Properties predicted by machine learning for materials that may not exist (not calculations).

With ML-r2SCAN+rVV10, we obtain for ML ZrSe3 contacted by Cd(10-10) an unrelaxed work of adhesion of 0.72 J m⁻².
With ML-HSE06+SOC, we obtain for the InAs–GaAsSb (Sb content 68.75%) heterointerface grown on GaAs(001) (remark: this method failed a lab check) a CBO (second layer − the first layer) of 0.79 eV.